Neural-network predictions for possibly hypothetical materials:

Calculations on interstitial sulfur diffusion in Mg2CdTeS2 (space group Cmc2_1, #36) (path: the easiest) with ML-r²SCAN+rVV10 on a learned potential's paths yield a migration barrier of 0.57 eV.
Calculations on Co2O3(OH)3 (space group P-1) with ML-r²SCAN+U yield an estimated band gap of 0.72 eV.